crystal  symmetry  functional  hole effective mass m<sub>h</sub>* [m₀]
KLiYF<sub>5</sub>  C2/c, monoclinic  ML-r2SCAN meta-GGA  12.7
BaGe(PO<sub>4</sub>)<sub>2</sub>  P-3, trigonal  ML-r2SCAN meta-GGA  2.61
SrCa2P2O8  P21/c  ML-r2SCAN meta-GGA  15.8
SnCdF4  C2/c  ML-r2SCAN+U  2.23
BaAgSbSe<sub>3</sub>  C2/c, monoclinic  ML-r2SCAN+rVV10  1.17
K<sub>2</sub>Ag<sub>2</sub>SnS<sub>4</sub>  P2/c, monoclinic  ML-r2SCAN+rVV10  1.12
InAlSeS  P3m1, trigonal  ML-r2SCAN+rVV10  0.54
LaDyO<sub>2</sub>Cl<sub>2</sub>  P2<sub>1</sub>/m, monoclinic  ML-r2SCAN+rVV10  2.39
C<sub>16</sub>H<sub>28</sub>N<sub>2</sub>O<sub>16</sub>Te<sub>2</sub>  P-1, triclinic  ML-r2SCAN+rVV10  7.2
SiSF<sub>8</sub>  P1, triclinic  ML-r2SCAN+rVV10  20.8
PdB26N27  P1  ML-r2SCAN+rVV10  3.7
Lu5V2O12  C2  ML-r2SCAN+U  9.0
Ga<sub>2</sub>As<sub>3</sub>P<sub>9</sub>N<sub>22</sub>  Cm, monoclinic  ML-r2SCAN meta-GGA  2.83
BaGd<sub>2</sub>Y<sub>2</sub>O<sub>7</sub>  Pmn2<sub>1</sub>, orthorhombic  ML-r2SCAN meta-GGA  3.9
Na2SrTa2O7  I4/mmm  ML-r2SCAN meta-GGA  2.95
KLa8AlTi3Ta8O40  P-1  ML-r2SCAN meta-GGA  6.1
Hg3Zn4Se7  Cmc21  ML-r2SCAN meta-GGA  0.77
RbCuSe<sub>4</sub>  P2<sub>1</sub>2<sub>1</sub>2<sub>1</sub>, orthorhombic  ML-r2SCAN+rVV10  2.96
Y<sub>3</sub>AgGeTe<sub>7</sub>  P6<sub>3</sub>, hexagonal  ML-r2SCAN+rVV10  0.60
Cs12Na2ThBr18  Fm-3m  ML-r2SCAN+rVV10  8.3
ZnCo<sub>2</sub>SiO<sub>5</sub>  P-1, triclinic  ML-r2SCAN+U  7.7
Ag(C<sub>6</sub>H<sub>4</sub>N<sub>2</sub>)<sub>2</sub>(NO<sub>3</sub>)  C2, monoclinic  ML-r2SCAN+rVV10  5.2
HgSn4N2H4Br2  C2/m  ML-r2SCAN+rVV10  0.70
C<sub>12</sub>Li<sub>12</sub>Cl<sub>4</sub>Au<sub>2</sub>O<sub>4</sub>  C2/c, monoclinic  ML-r2SCAN+rVV10  2.93